Surrogate-model predictions (not first-principles results)

tetragonal WIn2O6 (P4_2/mnm, No. 136) | ML-DFT-r2SCAN | frequency of the highest polar LO mode 792 cm-1
monoclinic AlAuTe (P2_1/c, No. 14) | ML-r²SCAN and r²SCAN+rVV10 | frequency of the highest polar LO mode 375 cm-1
hexagonal Mo3Se2S4 (P-6m2, No. 187) | ML-r²SCAN and r²SCAN+rVV10 | frequency of the highest polar LO mode 462 cm-1
trigonal Sr2CdS3 (P-3m1, No. 164) | ML-r²SCAN+rVV10 and r²SCAN | frequency of the highest polar LO mode 293 cm-1
monoclinic WNiDyAgO6 (P2, No. 3) | ML-r²SCAN+U and HSE06 | frequency of the highest polar LO mode 848 cm-1
monoclinic C8H4O4Cr (C2, No. 5) | ML-r²SCAN and r²SCAN+rVV10 | frequency of the highest polar LO mode 3124 cm-1
orthorhombic InZr2MgNO4 (Pmc2_1, No. 26) | ML-DFT-r2SCAN | frequency of the highest polar LO mode 804 cm-1
monoclinic SeSrHfZrO6 (P2_1, No. 4) | ML-DFT-r2SCAN | frequency of the highest polar LO mode 827 cm-1
rhombohedral Sb2Te2S (R3m, No. 160) | ML-r²SCAN and r²SCAN+rVV10 | frequency of the highest polar LO mode 241 cm-1
triclinic Sb2CdPtO6 (P-1, No. 2) | ML-DFT-r2SCAN | frequency of the highest polar LO mode 741 cm-1
orthorhombic Be2B2O5 (Fdd2, No. 43) | ML-DFT-r2SCAN | frequency of the highest polar LO mode 1448 cm-1
rhombohedral BiYO3 (R-3, No. 148) | ML-DFT-r2SCAN | frequency of the highest polar LO mode 596 cm-1
SrErInGeO6 (Pbca) | ML-DFT-r2SCAN | frequency of the highest polar LO mode 795 cm-1
hexagonal Mg5P3O12I (P6_3/m, No. 176) | ML-DFT-r2SCAN | frequency of the highest polar LO mode 1177 cm-1
F2Se3 (Cmc21) | ML-r²SCAN+rVV10 and r²SCAN | frequency of the highest polar LO mode 525 cm-1
rhombohedral YAcBPO6 (R-3, No. 148) | ML-r²SCAN+U and HSE06 | frequency of the highest polar LO mode 1249 cm-1
rhombohedral Pd6MoSc6O18 (R32, No. 155) | ML-DFT-r2SCAN | frequency of the highest polar LO mode 724 cm-1
rhombohedral Cr2SrRb2O8 (R-3m, No. 166) | ML-DFT-r2SCAN | frequency of the highest polar LO mode 993 cm-1
Cd2MgTe3 (Cmc21) | ML-r²SCAN+rVV10 and r²SCAN | frequency of the highest polar LO mode 267 cm-1
CoBO3 (R-3c) | ML-r²SCAN+U | frequency of the highest polar LO mode 1319 cm-1
cubic SnSc2Se4 (Fd-3m, No. 227) | ML-r²SCAN and r²SCAN+rVV10 | frequency of the highest polar LO mode 272 cm-1
hexagonal BaCoCO3F2 (P6_3, No. 173) | ML-r²SCAN+U and HSE06 | frequency of the highest polar LO mode 1529 cm-1
rhombohedral PtSiS4 (R-3, No. 148) | ML-DFT-r2SCAN | frequency of the highest polar LO mode 449 cm-1